Estimates, from a fitted model

Columns: ML-estimated lattice contribution to the thermal conductivity [W/(m K)]; ML-estimated Vickers hardness H_V [HV]; ML-estimated Debye temperature [K]; ML-estimated Young's modulus [GPa]
Co1 S6 Tb2 Tl3 is 1.0, 159, 200, 53
Co5 In2 Sb6 is 2.7, 611, 300, 140
TaAlIr2 is 10, 1015, 310, 310
Ba5 Sb6 Zr2 is 0.9, 241, 180, 50
Ca1 Cu2 Te2 (Pnma, No. 62) is 1.0, 190, 200, 51
Mg1 Sb2 Zn2 is 1.5, 158, 230, 51
Be2 Sb2 Sr1 is 7.3, 418, 300, 77
Ce3 Ge1 O10 S6 Sb7 is 1.3, 287, 270, 67
Ge1 Hg1 K2 S4 (I-42m, No. 121) is 0.8, 112, 200, 32
Hf7 Te12 is 3.1, 168, 180, 57
RhGe0.1Sb2Te0.9 is 1.7, 382, 230, 100
Ga3 Mn1 is 4.1, 406, 360, 140
SmPd2As2 is 2.6, 262, 260, 110
Nb0.85CoBi0.05Sb0.95 is 4.1, 718, 360, 190
Mn1 Se1 Te1 is 2.1, 244, 230, 67
ZrCo0.9Ru0.1Sb is 8, 831, 380, 200
Cu1 Hf1 Pt1 is 4.5, 416, 270, 180
Cu0.0095Tl0.0005Bi2TeSe2 is 0.8, 105, 170, 51
Pb0.99Nb0.01Se is 1.7, 50, 160, 67
In0.75Fe0.25Sb is 2.8, 272, 200, 56
Si2Ge5Bi2Te12 is 0.63, 130, 160, 35
Se0.6375Ta0.2125CoSb is 3.3, 782, 350, 170
GaAs0.4Sb0.6 is 13, 520, 290, 90
Pb1.04Bi0.96Pd is 1.0, 230, 150, 58